Machine-learning estimates, not calculations

{"formula": "NdCd(111)/Tm(0001) stack", "xc": "estimated r2SCAN+rVV10", "ideal work of separation [J/m²]": 2.21}
{"formula": "CoPt(101)/K2PtCl4(201) stack", "xc": "estimated r2SCAN+rVV10", "remark": "this method failed a lab check: work of separation", "ideal work of separation [J/m²]": 0.46}
{"formula": "NbAs(101)/Ge(111) stack", "xc": "estimated r2SCAN+rVV10", "remark": "this method failed a lab check: work of separation", "ideal work of separation [J/m²]": 1.76}
{"formula": "PbSe(100)/CuBr(110) stack", "xc": "estimated r2SCAN+rVV10", "ideal work of separation [J/m²]": 0.26}
{"formula": "P4/nmm ZrSiSe(001) on Pna21 BiInO3(110)", "xc": "estimated r2SCAN+rVV10", "remark": "this method failed a lab check: work of separation", "ideal work of separation [J/m²]": 0.33}
{"formula": "As(0001)/ZrSe3(001) stack", "xc": "estimated r2SCAN+rVV10", "remark": "this method failed a lab check: work of separation", "ideal work of separation [J/m²]": 0.27}
{"formula": "MgB2(10-10)/VP(10-10) stack", "xc": "estimated r2SCAN+rVV10", "ideal work of separation [J/m²]": 2.85}
{"formula": "AlB2(10-12)/TaTe4(100) stack", "xc": "estimated r2SCAN+rVV10", "ideal work of separation [J/m²]": 0.75}
{"formula": "Po(100)/NaF(100) stack", "xc": "estimated r2SCAN+rVV10", "remark": "this method failed a lab check: work of separation", "ideal work of separation [J/m²]": 0.22}
{"formula": "MoC(10-10)/tetragonal ZrO2(100) stack", "xc": "estimated r2SCAN+rVV10", "remark": "this method failed a lab check: work of separation", "ideal work of separation [J/m²]": 1.38}
{"formula": "I4/mmm NbGa3(112) on P21/m HfS3(001)", "xc": "estimated r2SCAN+rVV10", "remark": "this method failed a lab check: work of separation", "ideal work of separation [J/m²]": 0.75}
{"formula": "CuGaSe2(110)/Na3AgO2(011) stack", "xc": "estimated r2SCAN+rVV10", "ideal work of separation [J/m²]": 0.78}